crystal	space group	system	theory	remark	result
Sr2GaBiAs	Pmmn	-	ML-r2SCAN+rVV10	-	enthalpy of formation -0.92 eV/atom
bismuth gallium oxide (BiGaO<sub>3</sub>)	C2/c, monoclinic	-	ML-r2SCAN	without LO-TO splitting	top zone-centre optical mode 716 1/cm
amorphous W47Ni24Mo29	-	-	ML-r2SCAN	a learned potential made the glass	density 14.51 g/cc
BiLa(BO<sub>3</sub>)<sub>2</sub>	Fddd, orthorhombic	-	ML-PBE0	-	static k value 24.0
amorphous Al39Y34Si27 oxide	-	-	an ML model of a learned potential	-	density 3.60 g/cc
Ca<sub>3</sub>Si<sub>3</sub>O<sub>8</sub>(OH)<sub>2</sub>	P-1, triclinic	-	ML-r2SCAN	-	directionally averaged lattice thermal conductivity κ<sub>l</sub> at room temperature for a monoisotopic composition (Peierls–Boltzmann equation, r2SCAN) 3.8 W m-1 K-1
In (101) bonded to β-gallia-type Ga<sub>2</sub>O<sub>3</sub> (100)	-	-	ML-r2SCAN+rVV10 with HSE06 band edges	-	barrier height Φ<sub>Bn</sub> 0.29 eV
magnesium mercury sulfide (MgHg<sub>4</sub>S<sub>5</sub>)	P3m1, trigonal	-	ML-r2SCAN+rVV10	-	modulus of elasticity in shear 14.2 GPa
mercury iron selenide (Hg<sub>3</sub>FeSe<sub>4</sub>)	P2/c, monoclinic	-	ML-r2SCAN+rVV10	-	predicted band gap E<sub>g</sub> 0.00 eV
Ta-Al compound Ta<sub>3</sub>Al	I-4, tetragonal	(1 1 0) facet	ML-r2SCAN	-	specific surface energy 2.34 J m⁻²
Mg-Bi compound MgBi<sub>4</sub>	P2<sub>1</sub>/c, monoclinic	-	ML-r2SCAN+rVV10	-	B<sub>0</sub> 33.0 GPa
NaGaSi<sub>3</sub>O<sub>8</sub>	P-1, triclinic	-	ML-r2SCAN	-	B<sub>0</sub> 59 GPa
K2NiNp3O12	P-1	at 300 K	ML-r2SCAN+U	-	lattice thermal conductivity without isotope scattering 1.71 W m-1 K-1
lanthanum iron iridium carbide (LaFeIrC)	Cm, monoclinic	-	ML-HSE06	-	predicted band gap E<sub>g</sub> 0.00 eV
amorphous Co67Si30Ca3 oxynitride with 49% N	-	-	ML-r2SCAN with HSE06's shift	a learned potential made the glass; this method failed a lab check	predicted Tauc band gap 3.25 eV
Nb<sub>2</sub>N (diniobium nitride)	Pmmn, orthorhombic	-	ML-r2SCAN	-	B<sub>0</sub> 262 GPa
hexagonal YGa<sub>2</sub> (10-11) deposited on TiO<sub>2</sub> (101) [P4<sub>2</sub>/mnm]	-	-	ML-r2SCAN+rVV10	this method failed a lab check	work of separation (WoS) 1.51 J m⁻²
Hf-Al-In-Ir compound Hf<sub>9</sub>AlIn<sub>6</sub>Ir<sub>2</sub>	P4/mmm, tetragonal	-	ML-r2SCAN	-	plasma frequency 3.40 eV
Ti4NbB6	Cmmm	(100) surface	ML-r2SCAN	-	specific surface energy 3.26 J m⁻²
La-doped WO<sub>3</sub> glass (3 cation % La)	-	-	ML-r2SCAN+rVV10	a learned potential made the glass	density 5.39 g/cc
tetragonal AuBr (001) on a trigonal La<sub>2</sub>O<sub>3</sub> (01-11) substrate, fit 3	-	-	ML-r2SCAN+rVV10 with HSE06 band edges	-	barrier height for holes going from AuBr to La<sub>2</sub>O<sub>3</sub> 0.37 eV
La3Ag2Sn	Cmmm	La migration by the interstitial mechanism, path: the easiest	ML-r2SCAN on a learned potential's paths	-	migration energy 0.30 eV
Si-Ga-W-Ge-O glass (cation ratio Si:Ga:W:Ge = 30:26:22:22)	-	-	ML-r2SCAN with HSE06's shift	a learned potential made the glass; this method failed a lab check	predicted Tauc band gap 4.57 eV
strontium scandium gallium sulfide (Sr<sub>2</sub>ScGaS<sub>5</sub>)	Cmc2<sub>1</sub>, orthorhombic	Si<sub>Ga</sub> defect	ML-r2SCAN with HSE06 band edges	further charges may be stable	(+/0) charge transition level above the VBM 2.48 eV
Pr-Mg-Y compound PrMgY<sub>3</sub>	Cmcm, orthorhombic	(0 1 0) facet	ML-r2SCAN	-	specific surface energy 0.92 J m⁻²
cubic Rh<sub>2</sub>P (111) deposited on orthorhombic Ca<sub>3</sub>Ti<sub>2</sub>O<sub>7</sub> (100)	-	-	ML-r2SCAN+rVV10	this method failed a lab check	work of separation (WoS) 1.14 J m⁻²
trigonal CuScS<sub>2</sub> (11-20) deposited on rhombohedral TeO<sub>3</sub> (01-12)	-	-	ML-r2SCAN+rVV10	this method failed a lab check	work of separation (WoS) 2.15 J m⁻²
Si<sub>3</sub>N<sub>4</sub> (silicon nitride)	P6<sub>3</sub>/m, hexagonal	-	ML-HSE06	-	high-frequency dielectric constant ε<sub>∞</sub> 3.94
InAs/In0.875Al0.125As0.375Sb0.625 on InP(001)	-	-	ML-HSE06 + SOC	this method failed a lab check	barrier height for holes going from InAs to In<sub>0.875</sub>Al<sub>0.125</sub>As<sub>0.375</sub>Sb<sub>0.625</sub> -0.63 eV
B<sub>5</sub>ZrN<sub>5</sub>	C2/m, monoclinic	nitrogen diffusion via vacancies, path: the easiest	ML-r2SCAN on a learned potential's paths	-	migration energy 2.71 eV
Al (111) bonded to ZrC (001)	-	-	ML-r2SCAN+rVV10	this method failed a lab check	interfacial cleavage energy 2.09 J m⁻²